A fitted model's guesses for known or invented materials

Q: What does ML-DFT (r2SCAN) give for RhPt$_{9}$Ga$_{2}$ (#123)?
A: The Drude plasma frequency is 3.80 eV.

Task: estimate the ML-r2SCAN+rVV10 result for Zr$_{2}$Ru$_{4}$SnGe (#79).
Answer: Drude plasma frequency 0.93 eV

Task: estimate the ML-DFT (r2SCAN) result for La$_{2}$Rh (#62).
Answer: Drude plasma frequency 2.88 eV

Task: estimate the ML-DFT (r2SCAN) result for V$_{2}$Co$_{9}$Zn (#123).
Answer: Drude plasma frequency 3.43 eV

Task: estimate the ML-DFT (r2SCAN) result for MnCo$_{3}$Ga$_{4}$ (#229).
Answer: Drude plasma frequency 4.14 eV

Task: estimate the ML-DFT (r2SCAN) result for Nb5Si2As (I4/mcm).
Answer: Drude plasma frequency 4.05 eV

Task: estimate the ML-DFT (r2SCAN) result for YNi$_{4}$As$_{2}$ (#136).
Answer: Drude plasma frequency 2.92 eV

Q: What does ML-DFT (r2SCAN) give for Sr$_{2}$Nb$_{5}$Ir$_{6}$Pt$_{4}$ (#131)?
A: The Drude plasma frequency is 3.00 eV.

Q: What does ML-DFT (r2SCAN) give for Ba$_{3}$Sr$_{2}$In$_{11}$Ir$_{2}$ (#74)?
A: The Drude plasma frequency is 2.41 eV.

Task: estimate the ML-DFT (r2SCAN) result for Y2NiRh (P21/m).
Answer: Drude plasma frequency 3.75 eV

Task: estimate the ML-DFT (r2SCAN) result for HfPd4Cu (Cmmm).
Answer: Drude plasma frequency 4.52 eV

Task: estimate the ML-DFT (r2SCAN) result for NbFe$_{5}$ (#216).
Answer: Drude plasma frequency 3.43 eV

Q: What does ML-DFT (r2SCAN) give for NpPd$_{4}$Ga$_{8}$ (#139)?
A: The Drude plasma frequency is 3.83 eV.

Task: estimate the ML-DFT (r2SCAN) result for In$_{5}$Ga (#155).
Answer: Drude plasma frequency 8.83 eV

Task: estimate the ML-DFT (r2SCAN) result for Sr3AuZn (Pmmn).
Answer: Drude plasma frequency 2.97 eV

Q: What does ML-DFT (r2SCAN) give for TaNbCrFe (F-43m)?
A: The Drude plasma frequency is 4.17 eV.